Estimates for ideal, clean interfaces

According to estimated r²SCAN+rVV10, a CuAl(001) (C2/m)/palladium monotelluride (10-10) (P63/mmc) junction has a separation work of 1.9 J m⁻².
At the estimated r²SCAN+rVV10 level, a tungsten(110) (Im-3m)/sodium magnesium fluoride (001) (Pnma) junction (remark: this method failed a lab check: work of separation) shows a separation work of 0.82 J m⁻².
According to estimated r²SCAN+rVV10, an YCo5(0001) (P6/mmm)/LiAlSi(110) (F-43m) junction (remark: this method failed a lab check: work of separation) has a separation work of 3.05 J m⁻².
According to estimated r²SCAN+rVV10, a diplatinum silicide (112) (I4/mmm)/triiron silicide (110) (Fm-3m) junction has a separation work of 4.14 J m⁻².
According to estimated r²SCAN+rVV10, Fm-3m Ca(110) on P63/mmc K3As(0001) (remark: this method failed a lab check: work of separation) has a separation work of 0.62 J m⁻².
At the estimated r²SCAN+rVV10 level, a cobalt disilicide (110) (Fm-3m)/SrMg(110) (Pm-3m) junction shows a separation work of 2.46 J m⁻².
According to estimated r²SCAN+rVV10, I4/mcm Ta2B(001) on P-3m1 SrZn2As2(10-11) (remark: this method failed a lab check: work of separation) has a separation work of 2.03 J m⁻².
At the estimated r²SCAN+rVV10 level, a Ti4O5(101) (I4/m)/gold(111) (Fm-3m) junction shows a separation work of 2.96 J m⁻².
At the estimated r²SCAN+rVV10 level, a Co2MnSi(110) (Fm-3m)/boron arsenide (110) (F-43m) junction (remark: this method failed a lab check: work of separation) shows a separation work of 2.33 J m⁻².
According to estimated r²SCAN+rVV10, Fm-3m Pb(100) on P-1 HfZrO4(001) [baddeleyite (001)] (remark: this method failed a lab check: work of separation) has a separation work of 0.61 J m⁻².
At the estimated r²SCAN+rVV10 level, P4/mcc NbTe4(110) on Pm-3m NbIr3(110) shows a separation work of 2.54 J m⁻².
At the estimated r²SCAN+rVV10 level, a beryllium(0001) (P63/mmc)/Pd2Ge(10-10) (P-62m) junction shows a separation work of 2.98 J m⁻².
According to estimated r²SCAN+rVV10, an actinium dihydride (111) (Fm-3m)/lanthanum(0001) (P63/mmc) junction has a separation work of 1.45 J m⁻².
At the estimated r²SCAN+rVV10 level, an yttrium dihydride (111) (Fm-3m)/copper germanium sulfide (010) (Cc) junction (remark: this method failed a lab check: work of separation) shows a separation work of 1.7 J m⁻².
According to estimated r²SCAN+rVV10, a Pt2B(10-10) (P63/mmc)/molybdenum trioxide (100) (Pnma) junction (remark: this method failed a lab check: work of separation) has a separation work of 1.61 J m⁻².
According to estimated r²SCAN+rVV10, a BaNbO3(110) (Pm-3m)/copper aluminum diselenide (101) (I-42d) junction (remark: this method failed a lab check: work of separation) has a separation work of 1.02 J m⁻².